compound  space group  theory  ε_2 at 1 eV excluding the intraband (Drude) term
AsCaPPd2  I4mm, #107  ML-r2SCAN  14.6
AuCSr6  C2/m, #12  ML-r²SCAN+rVV10  19.4
Hf4ZrMg  P4/mmm  ML-r2SCAN  37.9
AuGe2PdY  I-4m2, #119  ML-r2SCAN  23.4
La2Pt5Al  Pbam  ML-r2SCAN  30.1
Ba4Ni8Pt3Rh9  P-3m1  ML-r2SCAN  43.7
Pd5RhZn4  P4/mmm, #123  ML-r2SCAN  35.6
As4Hf8O3  C2/m, #12  ML-r2SCAN  30.8
As5Ba3Pd6  Immm, #71  ML-r2SCAN  20.1
Cu4Lu2Mg  I4/mmm, #139  ML-r2SCAN  39.1
CaMg7Sn5  Imm2, #44  ML-r2SCAN  35.0
Pd6ScSi  P4/mmm, #123  ML-r2SCAN  30.8